Learned estimates of DFT results (not simulated directly):

Within ML-r2SCAN+rVV10, amorphous La51Mg49 oxide (remark: a learned potential made the glass) is found to have a Young's modulus of 91 GPa.
Pm on Cd's site in CdZn3Se4 (P-43m) (in the growth that favours it most) was studied in ML-r2SCAN with HSE06 band edges (remark: further charges may be stable), where its formation energy with Fermi level in mid gap equals 1.16 eV.
A (011)-oriented surface of monoclinic BaB<sub>3</sub>O<sub>7</sub>H<sub>3</sub> (P2<sub>1</sub>/c) was studied in ML-DFT-r2SCAN, where its ionization potential equals 6.33 eV.
monoclinic silver plutonium fluoride (Ag<sub>3</sub>PuF<sub>8</sub>) (Cm) was studied in ML-r2SCAN+U, where its estimated band gap equals 0.05 eV.
tetragonal Y<sub>2</sub>GaSi<sub>5</sub>Pd<sub>4</sub>Rh<sub>3</sub> (P-4m2) was studied in ML-DFT-r2SCAN, where its shear modulus equals 52 GPa.
ZrNCl monolayer contacted by Tl(0001) was studied in ML-r2SCAN+rVV10, where its unrelaxed work of separation equals 0.37 J/m².
amorphous Ta45Al35Hf20 oxide was studied in ML-r2SCAN+rVV10 (remark: a learned potential made the glass), where its formation energy equals -3.22 eV/atom.
monoclinic nickel manganese oxide (Ni<sub>7</sub>Mn<sub>23</sub>O<sub>40</sub>) (C2) was studied in ML-r2SCAN+U and HSE06, where its electronic permittivity equals 5.30.
orthorhombic Mg-Ni-Al compound Mg<sub>2</sub>Ni<sub>2</sub>Al (Immm) was studied in ML-DFT-r2SCAN, where its shear modulus equals 45.3 GPa.
Within ML-r2SCAN+rVV10, a (001)-oriented surface of orthorhombic gold plutonium chloride (Au<sub>2</sub>PuCl<sub>5</sub>) (Pnma) (from the bulk band edges) is found to have an ionization potential of 6.26 eV.
Within ML-r2SCAN+rVV10, the (0001) surface of AcThO2N (P-3m1) is found to have an ionization potential of 3.91 eV.
monoclinic CuBaSbF<sub>7</sub> (P2<sub>1</sub>/c) was studied in ML-DFT-r2SCAN, where its mean electron effective mass equals 31 electron masses.
Within ML-PBEsol with spin–orbit coupling, YNiIn (P-62m) is found to have a resistivity at 300 K of 51 μΩ cm.
The (310) surface of Cu5Bi4S9 (I4/mmm) was studied in ML-r2SCAN+rVV10, where its surface energy equals 0.50 J/m².
Pt on Zr's site in BaZrO3 (R-3c) (in the growth that favours it most) was studied in ML-r2SCAN with HSE06 band edges (remark: further charges may be stable), where its formation energy with Fermi level in mid gap equals 0.82 eV.
a crystalline Ti gate on a-ZrO<sub>2</sub>, with 7 O/nm² at the interface was studied in ML-DFT-r2SCAN (remark: a learned potential made the glass), where its unrelaxed work of separation equals 4.06 J/m².